Estimated by a model fitted to DFT

When tetragonal Ti3Ge(110)/D03 LaMg3(110) is calculated with ML-predicted r²SCAN+rVV10, the work of separation is 2.18 J/m².
When P42/mnm MgH2(101) on Pnma GeS(100) is calculated with ML-predicted r²SCAN+rVV10, the work of separation is 0.35 J/m².
We ran ML-predicted r²SCAN+rVV10 on tetragonal TaO2(110)/tetragonal Ta2Ni(110) and found that its work of separation is 3.29 J/m².
When orthorhombic ZrGeTe4(010)/stannite-type Ag2ZnSnS4(001) is calculated with ML-predicted r²SCAN+rVV10, the work of separation is 0.32 J/m².
When tetragonal Mo3B2(201)/hexagonal WN(10-10) is calculated with ML-predicted r²SCAN+rVV10, the work of separation is 2.57 J/m².
When Pm-3m FeNi3(100) on P-62m TaN(10-11) is calculated with ML-predicted r²SCAN+rVV10, the work of separation is 3.75 J/m².
When hexagonal Sm(0001)/hexagonal Ru7B3(10-10) is calculated with ML-predicted r²SCAN+rVV10, the work of separation is 4.33 J/m².
We ran ML-predicted r²SCAN+rVV10 on tetragonal AcOBr(001)/tetragonal MgH2(110) and found that its work of separation is 0.58 J/m².
We ran ML-predicted r²SCAN+rVV10 on body-centered cubic Ta(110)/CsCl-type TiRe(111) and found that its work of separation is 5.17 J/m².
We ran ML-predicted r²SCAN+rVV10 on tetragonal MgF2(110)/cubic PbSe(110) and found that its work of separation is 0.3 J/m².
We ran ML-predicted r²SCAN+rVV10 on rutile-type IrO2(110)/cubic YPt3(100) and found that its work of separation is 3.48 J/m².
When hexagonal Mg(0001)/orthorhombic BiVO4(010) is calculated with ML-predicted r²SCAN+rVV10 (remark: this method failed a lab check: work of separation), the work of separation is 1.4 J/m².